Machine-learning estimates, not calculations

- LaAlO3 (space group R-3c), Ta migration by the interstitial mechanism, rhombohedral, charge +2: surrogate DFT-r2SCAN migration barrier 1.79 eV
- tetragonal zirconia, Hf<sub>i</sub> diffusion, +4 charge state: estimated DFT-HSE06 migration barrier 2.77 eV
- La2O3 (space group P-3m1), Ta migration by the interstitial mechanism, hexagonal, charge +5: surrogate DFT-r2SCAN migration barrier 1.71 eV